amorphous Mg38Al31Ta18Se13 oxide
functional: ML-r2SCAN
remark: a learned potential made the glass
form. energy: -2.86 eV/atom

Ga6S20Te74 glass
functional: ML-r2SCAN+D3
remark: a learned potential made the glass
form. energy: 0.02 eV/atom

As8Ge16Se67Si9 glass
functional: ML-r2SCAN+D3
remark: a learned potential made the glass
form. energy: -0.19 eV/atom

amorphous As44Si14Se42
functional: ML-r2SCAN+D3
remark: a learned potential made the glass
form. energy: -0.11 eV/atom